Properties predicted by machine learning for possibly hypothetical materials (not calculations)

When NaMgTi2TaC2O3 [R3m] is calculated with ML-GGA-PBEsol, the phonon-limited resistivity at 300 K is 35.8 μΩ cm. When Ba4ZrSe6 [R-3c] is calculated with ML-HSE06+D3, the predicted band gap is 2.38 eV. When the (110) surface of GeO2 [I4/m] is calculated with ML-r2SCAN meta-GGA, the ionization energy is 8.28 eV. When GdFeO3 [R3m] is calculated with ML-PBEsol+U, the electronic permittivity is 6.39. When the point defect Au_Pb in PbTiO3 [I4/m] (in the growth that favours it most) is calculated with ML-r²SCAN with HSE06 band edges (remark: further charges may be stable), the formation energy with Fermi level in mid gap is 1.44 eV. When the TiSi2(111) (C49 type)–Sc(0001) interface is calculated with ML-r²SCAN+rVV10 (remark: this method failed a lab check), the work of separation is 3.41 J/m². When platinum dissolved at low concentration in Mg [I41/amd] is calculated with ML-r2SCAN meta-GGA, the heat of solution from its element is -1.86 eV. When a film of Hf5Si3 on CdSe(000-1) is calculated with ML-r2SCAN meta-GGA, the interface energy is -0.20 J/m². We ran ML-HSE06 hybrid DFT on Mg3CrHf2Se6 [C2/m] and found that its predicted band gap is 0.00 eV. We ran ML-GGA-PBEsol on YPu3Zn4Ge2B6 [Cm] and found that its phonon-limited resistivity at 300 K is 114 μΩ cm. When the junction between NaSb0.25Nb0.75O3 and KNbO3, strained to NaTa0.25Nb0.75O3 (001) is calculated with an ML model of a dielectric-dependent hybrid + spin-orbit coupling (remark: this method failed a lab check), the electron barrier from the first layer into the second is -0.55 eV. We ran ML-r²SCAN with HSE06 band edges on a film of K on ZnTe(001) (remark: this method failed a lab check) and found that its electron barrier is 0.54 eV. When the junction between Ge0.03125Si0.96875 and Ge0.25Si0.75, strained to Si0.25Ge0.75 (001) is calculated with ML-HSE06 + spin-orbit coupling (remark: this method failed a lab check), the hole barrier from the first layer into the second is -0.10 eV. When the ZrO2–Be3Hf interface is calculated with ML-r2SCAN meta-GGA (remark: a learned potential made the glass), the unrelaxed work of separation is 3.79 J/m². We ran ML-r²SCAN+U+rVV10 on Sb2O5 [P4/n] and found that its bulk modulus is 122 GPa. We ran ML-r2SCAN meta-GGA on crystalline NbC on amorphous Al2O3 with 4.5 O/nm² between them (remark: a learned potential made the glass) and found that its unrelaxed work of separation is 2.39 J/m².